Estimates for ideal, clean interfaces

When Pm-3m PbTiO3(100) on a P4mm BaTiO3(100) substrate is calculated with ML-estimated r2SCAN+rVV10, the W_sep is 2.55 J m-2. We ran ML-estimated r2SCAN+rVV10 on I4_1md TaAs(103) on a R-3c Ga2O3(01-12) substrate (remark: this method failed a lab check: work of separation) and found that its W_sep is 1.02 J m-2. When P2/c MgWO4(010) on I41/a SrWO4(101) is calculated with ML-estimated r2SCAN+rVV10, the W_sep is 0.66 J m-2. We ran ML-estimated r2SCAN+rVV10 on Ia-3 Pr2O3(110) on a F-43m AlAs(110) substrate and found that its W_sep is 1.84 J m-2. When Fm-3m CaF2(110) on a Cmcm Sr2Ta2O7(010) substrate is calculated with ML-estimated r2SCAN+rVV10, the W_sep is 1.43 J m-2. When Fm-3m Rh(110) on C2/m NbSb2(10-1) is calculated with ML-estimated r2SCAN+rVV10, the W_sep is 3.37 J m-2. When Pm-3m PrHg(110) on a Fm-3m Na2Se(110) substrate is calculated with ML-estimated r2SCAN+rVV10 (remark: this method failed a lab check: work of separation), the W_sep is 0.79 J m-2. When Pm-3n Mo3Si(110) on Fm-3m CaS(100) is calculated with ML-estimated r2SCAN+rVV10 (remark: this method failed a lab check: work of separation), the W_sep is 1.74 J m-2. When Cmcm TaB(001) on a P4/mmm TaRu(101) substrate is calculated with ML-estimated r2SCAN+rVV10, the W_sep is 4.84 J m-2. When P-3m1 La2O2S(0001) on Cmc21 Al4CO4(110) is calculated with ML-estimated r2SCAN+rVV10, the W_sep is 1.17 J m-2. We ran ML-estimated r2SCAN+rVV10 on P4_12_12 Ti5Si4(100) on a R-3m NaLuS2(0001) substrate (remark: this method failed a lab check: work of separation) and found that its W_sep is 0.67 J m-2. When Fm-3m Co2MnGa(110) on a Pm-3m LaPd3(111) substrate is calculated with ML-estimated r2SCAN+rVV10, the W_sep is 3.07 J m-2. When P21/c Co2Al9(001) on Cmcm HfGe2(010) is calculated with ML-estimated r2SCAN+rVV10, the W_sep is 3.17 J m-2. When Fm-3m LaMg3(111) on an I4/mmm Na2HgO2(110) substrate is calculated with ML-estimated r2SCAN+rVV10 (remark: this method failed a lab check: work of separation), the W_sep is 2.57 J m-2. When Im-3m Ta(110) on a R-3m LaCuO2(01-12) substrate is calculated with ML-estimated r2SCAN+rVV10 (remark: this method failed a lab check: work of separation), the W_sep is 2.6 J m-2. We ran ML-estimated r2SCAN+rVV10 on P6_3/mmc Ta2GaC(0001) on a Fd-3m LaRh2(111) substrate and found that its W_sep is 3.55 J m-2.